Machine-learning estimates, not calculations

NdHg (110) on a BiOCl (001) substrate / ML-r2SCAN+rVV10 (remark: this method failed a lab check: work of separation) / work of separation: 0.81 J/m²
Os (0001) on a Ti₅Si₃ (0001) substrate / ML-r2SCAN+rVV10 / work of separation: 5.43 J/m²
cubic CdS (110) on a LiF (100) substrate / ML-r2SCAN+rVV10 / work of separation: 0.25 J/m²
LaNi₂ (100) on an AlTi₄N₃ (0001) substrate / ML-r2SCAN+rVV10 / work of separation: 3.72 J/m²
Ce (111) in contact with Ta₂C (0001) (anti-CdI2 structure) / ML-r2SCAN+rVV10 (remark: this method has passed no lab check, and failed one on pairs that react) / work of separation: 3.61 J/m²
Fm-3m Cs2PtCl6(110) on Fm-3m ZrO2(110) / ML-r2SCAN+rVV10 / work of separation: 0.43 J/m²
K (110) in contact with Ta-terminated TaB₂ (0001) (aluminium diboride structure) / ML-r2SCAN+rVV10 (remark: this method has passed no lab check, and failed one on pairs that react) / work of separation: 0.87 J/m²
Pm-3n Nb3Sn(100) on I4/mcm Ta5Ge3(110) / ML-r2SCAN+rVV10 / work of separation: 4.01 J/m²